Rough figures, taken from calculations and perturbed at random

Migration of the bromine interstitial in GaN (gallium mononitride) (charge state +1) was studied in approximate r2SCAN meta-GGA (remark: In r2SCAN a form with the displaced host atom further from the guest, or the host further rearranged, lies up to 0.2 eV below the lowest compact form), where its migration energy barrier Em parallel to the (0 0 1) plane equals 1.2 eV.
The fluorine–germanium complex (F_{O}–Ge_{Zr}) in monoclinic zirconium(IV) oxide (space group P2_1/c) was studied in approximate HSE06 hybrid DFT, where its E_bind (isolated defects minus complex) for neutral defects equals 1.81 eV.
The aluminum–lanthanum complex (Al_{Hf}–La_{Hf}) in HfZrO4 (hafnium zirconate) (space group Pc) (an ordered alloy) was studied in approximate HSE06 hybrid DFT, where its E_bind (isolated defects minus complex) for Al_{Hf}^- + La_{Hf}^- → (Al_{Hf}–La_{Hf})^2- equals 0.29 eV.
Within approximate HSE06 hybrid DFT, the scandium–vacancy complex (Sc_{Mg}–Va_{Mg}) in MgO (magnesium monoxide) is found to have a (+/0) defect level below the bottom of the conduction band of 6.01 eV.
Within approximate HSE06 hybrid DFT, the gallium–fluorine complex (Ga_{Ge}–F_{i}) in Ge (germanium) is found to have an E_bind (isolated defects minus complex) for EF at the VBM of 0.64 eV.
Within approximate HSE06 hybrid DFT, the tin–fluorine complex (Sn_{Ga}–F_{i}) in InGaZnO4 (indium gallium zinc oxide) (space group P2/m) (an ordered alloy) is found to have a (+/0) defect level above the top of the valence band of 0.58 eV.
Within approximate r2SCAN meta-GGA, migration of the platinum interstitial in Si (elemental silicon) (charge state 0) is found to have an energy barrier for three-dimensional migration of 0.51 eV.
The calcium–nitrogen complex (Ca_{La}–N_{O}) in rhombohedral lanthanum aluminium oxide (space group R-3c) was studied in approximate HSE06 hybrid DFT (remark: the host may rearrange around Ca_La–N_O(+1); the host may rearrange around N_O(+2)), where its E_bind (isolated defects minus complex) for Ca_{La}^- + N_{O}^2+ → (Ca_{La}–N_{O})^+ equals 0.63 eV.
The boron–hafnium complex (B_{Al}–Hf_{Al}) in AlN (aluminium nitride) was studied in approximate HSE06 hybrid DFT, where its E_bind (isolated defects minus complex) for B_{Al}^0 + Hf_{Al}^- → (B_{Al}–Hf_{Al})^- equals 0.7 eV.
Within approximate HSE06 hybrid DFT, the carbon–zirconium complex (C_{O}–Zr_{Hf}) in o-hafnium(IV) oxide (space group Pca2_1) is found to have an E_bind (isolated defects minus complex) for C_{O}^3+ + Zr_{Hf}^0 → (C_{O}–Zr_{Hf})^3+ of 0.12 eV.
The zirconium–vacancy complex (Zr_{La}–Va_{La}) in hexagonal lanthanum sesquioxide was studied in approximate HSE06 hybrid DFT, where its E_bind (isolated defects minus complex) for Zr_{La}^+ + Va_{La}^3- → (Zr_{La}–Va_{La})^2- equals -0.01 eV.
F migration by the interstitial mechanism in Ga2O3 (space group C2/m) (β-phase, charge +1) was studied in approximate HSE06 hybrid DFT (remark: The lowest form's or the saddle's largest moves, in the smaller cell and then in HSE06, add up to over 0.8 Å, so HSE06's value is less sure; At the highest saddle the closed shell isn't the lowest electronic state), where its [0 1 0] migration barrier equals 2.04 eV.